Machine-learning estimates, not calculations

compound & theory & work of separation [J/m2] \\
\hline
tetragonal Gd2BiO2 (101) deposited on hexagonal cobalt (0001) & ML-predicted r2SCAN+rVV10 & 1.82 \\